formula & space group & system & theory & remark & result \\
\hline
tetragonal Fe1 Li2 Mo1 O4 & I$\bar{4}$m2, tetragonal & - & ML-r²SCAN+U & - & vibrational free energy (200 K) 58.4 meV/atom \\
orthorhombic Rb2 Te3 & Pnma, orthorhombic & As dopant on a Te site (AsTe), defect formation energy minimized over growth conditions & ML-r²SCAN+rVV10 with HSE06 band edges & further charges may be stable & formation energy with Fermi level at valence band top (charge +1) 0.40 eV \\
orthorhombic Cl3 Li1 P14 S1 Sr5 & Aea2, orthorhombic & - & ML-r²SCAN+rVV10 shifted to the HSE06 gap & - & estimated onset above band gap 0.333 eV \\
trigonal F6 Na2 Pt1 & P$\bar{3}$m1, trigonal & - & ML-r²SCAN shifted to the HSE06 gap & - & estimated onset above band gap 0.183 eV \\
Cs2CaMgBi2 & P-4m2 & at 300 K & ML-r²SCAN+rVV10 & - & frequency below which heat is carried (50%) 26.2 cm-1 \\
orthorhombic Hf2 Ti3 Zn1 Zr2 & Cmc2$_{1}$, orthorhombic & - & ML-r²SCAN & - & formation energy with spin-orbit coupling -0.03 eV/atom \\
trigonal As5 Ca5 Co6 Rh4 Si5 & P3, trigonal & - & ML-r²SCAN & - & reflectance (450 nm) 43.6 % \\
tetragonal F4 Ni1 Ra1 & I4$_{1}$/a, tetragonal & - & ML-r²SCAN+U and HSE06 & - & total infrared intensity 1220 km/mol \\
monoclinic Br7 F45 N1 Rh7 & P2$_{1}$/m, monoclinic & - & ML-r²SCAN+rVV10 shifted to the HSE06 gap & - & estimated onset above band gap 0.029 eV \\
Mg3FeZn9Si5 & C2/c & - & ML-r²SCAN & - & reflectance (450 nm) 62.1 % \\
monoclinic ordered Ba$_{1.5}$Ca$_{0.5}$PaN$_{3}$ & C2/m, monoclinic & - & ML-HSE & - & estimated least direct gap 1.41 eV \\
rhombohedral As1 Mg2 Ni3 & R$\bar{3}$m, rhombohedral & - & ML-r²SCAN & - & Young's modulus 176 GPa \\
orthorhombic Ir1 Pt4 Rh1 & Immm, orthorhombic & - & ML-r²SCAN & - & reflectance (650 nm) 78.9 % \\
orthorhombic Cu1 La6 Ni2 & Immm, orthorhombic & - & ML-r²SCAN & - & reflectance (650 nm) 64.6 % \\
cubic Bi1 La1 Ni1 & F$\bar{4}$3m, cubic & - & ML-r²SCAN & - & largest harvesting figure 0.81 GPa \\
chromium aluminum carbide (0001)/zirconium disulfide (0001) Schottky contact & - & - & ML-r²SCAN+rVV10 with HSE06 band edges & this method failed a lab check & hole barrier 1.43 eV \\
tetragonal Ag1 Ba2 O8 Y2 & P4$_{2}$/m, tetragonal & - & ML-r²SCAN shifted to the HSE06 gap & - & birefringence at long wavelengths 0.244 \\
orthorhombic Ga3 Ni1 Sc1 & Pnma, orthorhombic & - & ML-r²SCAN & - & least unscreened plasma energy over polarisations 2.36 eV \\
triclinic C$_{16}$H$_{26}$N$_{2}$S$_{2}$ & P$\bar{1}$, triclinic & - & ML-r²SCAN+rVV10 shifted to the HSE06 gap & - & onset of direct absorption at 1 per μm 4.35 eV \\
orthorhombic Ag1 S1 Sc1 Se2 Sn1 & Cmcm, orthorhombic & - & ML-r²SCAN + spin-orbit coupling & - & conduction spin splitting 0.0 meV \\
monoclinic Cu3 Ge1 S1 Se3 & Cm, monoclinic & - & ML-r²SCAN & - & interband ε2 (1.25 eV) 2.21 \\
Sc2TaOs3 & Cmmm & - & ML-r²SCAN & - & density 14.3 g/cm³ \\
Ga4TiO & C2/c & - & ML-r²SCAN+rVV10 & - & net moment 0.000 μB per atom \\
tetragonal Cs3 Ga1 Li2 O16 W4 & I$\bar{4}$2d, tetragonal & - & ML-r²SCAN & - & estimated least direct gap 5.16 eV \\